Machine-learned estimates follow: all values approximate what the named method would give, and none is a calculation or measurement. Some random noise has been added.

Question: For the vacancy-centred As3GeV cluster in silicon (remark: all defects neutral), what is the total vacancy-dopant binding energy in surrogate HSE06? Answer: 5.94 eV.
The table lists the surrogate HSE06 defect-defect binding energy for As at a site normally held by Si and the Ni_Si substitutional defect in adjacent positions in the SiGe (F-43m) lattice (remark: all defects neutral) as about 1.5 eV.
Density functional theory with surrogate HSE06 puts the binding energy (drop in energy from two distant neutral defects to one neutral pair) for the nearest-neighbour pair of substitutional In on the Ge site and one Cl atom in an interstitial position in germanium at 1.1 eV.
The surrogate HSE06 functional places the interstitial binding energy (relative to the existing neutral cluster and a distant neutral interstitial, positive if bound) for an extra Li atom between lattice sites attached to the N3V complex in silicon at 2.2 eV.
Surrogate HSE06 predicts the neutral complex binding energy for a complex of an interstitial Cu atom and one Bi atom in place of a host Si atom at nearest-neighbour separation in Si to be 0.3 eV.
For the N_i defect held at the BiV complex in germanium (remark: all defects neutral), the binding energy of the added interstitial at the surrogate HSE06 level of theory is 2.66 eV.
In this work, the interstitial detachment energy (cost of moving the added interstitial far from the cluster, all species neutral) for Mo at an interstitial site held at the vacancy-centred SV cluster in Si (Fd-3m) at the surrogate HSE06 level is 3.3 eV.
Surrogate HSE06 | Ge (Fd-3m) containing one Cu atom in an interstitial position attached to a monovacancy with three B substituted in its first shell | interstitial trapping energy (energy before capture minus energy after, neutral charge states throughout) | 3.1 eV
The surrogate HSE06 prediction for the total binding energy (neutral cluster relative to all its separate neutral parts, positive if bound) of a cluster of one Bi and two Se substituted next to a vacancy in silicon is about 7.3 eV.
The predicted neutral binding energy (referenced to the two isolated neutral defects, positive if pairing is favoured) for SiGe, ordered as zinc blende (the real alloy is random) containing a single P atom replacing Si and interstitial Li as nearest neighbours, using surrogate HSE06, is about 0.7 eV.
For SiGe (F-43m) with a vacancy on the Ge sublattice sitting right next to N occupying one Ge site, the surrogate HSE06 pair binding strength (energy by which the neutral pair lies below its separate neutral constituents) is 2.45 eV.
According to surrogate HSE06, the neutral complex binding energy for the Li interstitial and one B atom in place of a host Ge atom on neighbouring sites in germanium equals about 0.96 eV.
Checked the surrogate HSE06 pair stabilization energy (energy saved by combining two neutral defects into a neutral complex) for the Hf-on-Si substitution directly beside a single Cr interstitial in SiGe, ordered as zinc blende (the real alloy is random) and got 0.90 eV.
